crystal	symmetry	functional	result
Ca3B2N4	P212121	ML-r2SCAN	hole mass 4.6 m_e
amorphous As0.07Sb0.11Te0.03S0.79	-	an ML model of a learned potential	density 2.87 g/cm³